Estimated by a model fitted to DFT

surrogate r2SCAN+rVV10 run on I222 Ag2BaSnS4(010) on R-3m Bi2Se3(0001) finished: work per unit area to separate the interface into two free surfaces = 0.25 J/m^2
surrogate r2SCAN+rVV10 run on Ca(111) on LiCoO2(10-14) (remark: this method failed a lab check: work of separation) finished: work per unit area to separate the interface into two free surfaces = 2.03 J/m^2
surrogate r2SCAN+rVV10 run on PtSi(011) on SrBr2(100) (remark: this method failed a lab check: work of separation) finished: work per unit area to separate the interface into two free surfaces = 0.64 J/m^2
surrogate r2SCAN+rVV10 run on Pt(111)/rutile-structured SiO2(100) stack (remark: this method failed a lab check: a work of adhesion's change between two substrates) finished: reversible work per unit area to separate the interface into two free surfaces = 0.4 J/m^2
surrogate r2SCAN+rVV10 run on MoP(10-10) on Te(10-10) (remark: this method failed a lab check: work of separation) finished: work per unit area to separate the interface into two free surfaces = 0.57 J/m^2
surrogate r2SCAN+rVV10 run on Sn(100)/ZnF2(100) stack (remark: this method has passed no lab check, and failed one on pairs that react) finished: reversible work per unit area to separate the interface into two free surfaces = 0.32 J/m^2
surrogate r2SCAN+rVV10 run on tetragonal MoO2(001) on tetragonal HfO2(001) (remark: this method failed a lab check: work of separation) finished: work per unit area to separate the interface into two free surfaces = 2.53 J/m^2
surrogate r2SCAN+rVV10 run on LuMg(100) on TiAl3(101) finished: work per unit area to separate the interface into two free surfaces = 2.98 J/m^2
surrogate r2SCAN+rVV10 run on HfB12(111) on LaMg3(111) finished: work per unit area to separate the interface into two free surfaces = 4.25 J/m^2
surrogate r2SCAN+rVV10 run on OsAl2(001) on BPO4(100) finished: work per unit area to separate the interface into two free surfaces = 0.97 J/m^2
surrogate r2SCAN+rVV10 run on P-6m2 WC(10-10) on I4/mmm Ca4As2O(103) (remark: this method failed a lab check: work of separation) finished: work per unit area to separate the interface into two free surfaces = 2.15 J/m^2
surrogate r2SCAN+rVV10 run on Ti3B4(001) on Nb4AlC3(0001) finished: work per unit area to separate the interface into two free surfaces = 3.47 J/m^2